Surrogate-model predictions

Formula; Method; Remark; Work of separation per unit area [J m-2]
CuGaSe2(101)/cubic PbTiO3(110); ML-r2SCAN+rVV10; -; 0.73
VIr3(100)/Tm(10-10); ML-r2SCAN+rVV10; -; 4.86
ScPd3(110)/Ti3B4(001); ML-r2SCAN+rVV10; -; 3.73
YSe(100)/CoSn2(101); ML-r2SCAN+rVV10; -; 1.36
Zr5Al3C(10-10)/PtSi(101); ML-r2SCAN+rVV10; -; 3.48
Pd3Sn(110)/LaRu2(100); ML-r2SCAN+rVV10; -; 3.58
Fm-3m KBr(110) on P213 OsSi(110); ML-r2SCAN+rVV10; -; 0.7
P6/mmm VB2(10-11) on P63/mmc MoSe2(0001); ML-r2SCAN+rVV10; this method failed a lab check: work of separation; 0.44